Machine-learning estimates for real and hypothetical materials.

Calculations on ZnSc4N5 (space group I4/m, #87) with ML-r2SCAN, quasi-harmonic to first order yield a r2SCAN-calculated average linear thermal expansivity at T = 300 K of 10 ppm/K. Calculations on SrZnO2 (space group P3121, #152) with ML-r²SCAN yield a direction-averaged coefficient of linear thermal expansion (CLTE) at 300 K of 9 ppm/K. With ML-r2SCAN, quasi-harmonic to first order, we obtain for ErHf14Al24V7Cr7 (space group I-4m2, #119) a r2SCAN-calculated average linear thermal expansivity at T = 300 K of 9 ppm/K. Calculations on Zr3Pd3C (space group P-3m1, #164) with ML-r²SCAN yield a direction-averaged coefficient of linear thermal expansion (CLTE) at 300 K of 10 ppm/K.